Estimates, from a fitted model

Columns: ML-estimated electronic dielectric constant; ML-estimated band gap [eV]; ML-estimated melting temperature [kelvins]
cesium trifluorozincate (CsZnF$_3$) | 2.22, 7.74, 990
Ba$_2$MnO$_6$Se | 4.04, 2.27, 1600
EuI3 (P63/m) | 5.6, 1.78, 830
Nd2Ru2Se7 | 13.0, 0.57, 1500
CsAlSe$_2$ | 3.81, 3.70, 1100
TbZrTlSe4 | 8.3, 1.11, 1400
AgNbCl$_6$ | 4.55, 2.47, 570
Ca$_6$ScW$_2$N$_9$ | 5.6, 2.48, 1900